We used a machine-learned model to estimate what the named method would give for every value below; these are not calculations or measurements. Some random noise has been added.

For the neutral-pair binding energy of the first-neighbour pair formed by the C_i defect and an interstitial Au atom in bulk 2H-MoS2, ML-HSE06 yields 0.05 eV.
Density functional theory with ML-HSE06 puts the neutral binding energy (referenced to the two isolated neutral defects, positive if pairing is favoured) for Sb occupying one Ti site and Ru substituting for Ti in adjacent positions in the rutile TiO2 lattice at 2.9 eV.
ML-HSE06 predicts the pair binding energy for GaP containing a single Au interstitial and substitutional Bi on the Ga site as nearest neighbours (remark: all defects neutral) to be about 2.0 eV.
For a pair of adjacent defects in InGaAs2 comprising Se occupying one As site and Sb occupying one As site, the complex binding energy (sum of the two neutral formation energies minus that of the neutral pair) at the ML-HSE06 level of theory is about 0.73 eV.
Method: ML-HSE06; property: defect binding energy (pair and separate parts all uncharged, positive means bound); structure: the Hf-on-W substitution adjacent to the Bi_S substitutional defect in WS2 (P63/mmc); value: 0.14 eV.
Next is S at a site normally held by C directly beside a single Au interstitial in diamond, where ML-HSE06 puts the pair stabilization energy (energy saved by combining two neutral defects into a neutral complex) at 1.1 eV.
With the ML-HSE06 functional, the neutral-pair binding energy for substitutional Sb on the Se site adjacent to a vacancy on the Se sublattice in bulk 2H-WSe2 works out to 0.5 eV.
The predicted neutral complex binding energy for ZnO with C substituting for O sitting right next to Si on the O sublattice, using ML-HSE06, is about 3.34 eV.
As for a single Zn interstitial and substitutional P on the Cu site side by side in Cu2O, the binding energy (cost of moving the two defects far apart, all species neutral) with ML-HSE06 comes out at 2.46 eV.
The predicted neutral binding energy (referenced to the two isolated neutral defects, positive if pairing is favoured) for the Ti monovacancy paired with Nb at a site normally held by Ti at nearest-neighbour distance in TiO2 (P42/mnm), using ML-HSE06, is 3.38 eV.
Result for the Mg_Mo substitutional defect and P occupying one Mo site side by side in monolayer MoS2 (remark: all defects neutral), ML-HSE06 level, binding energy: 1.4 eV.
For bulk 2H-MoS2 with Ca on the Mo sublattice sitting right next to one Pd atom in an interstitial position, ML-HSE06 gives the defect-pair binding energy (all species neutral, positive for attraction) as 1.8 eV.
Applied to the nearest-neighbour pair of an interstitial Nb atom and the C_N substitutional defect in BN (F-43m), ML-HSE06 gives the pair binding strength (energy by which the neutral pair lies below its separate neutral constituents) as 4.7 eV.
